ML-r2SCAN+rVV10 predicts that F-43m BAs(110) on Cm AlGa3N4(010) [wurtzite (11-20)] (remark: this method failed a lab check) has an interface separation energy of 1.64 J/m^2.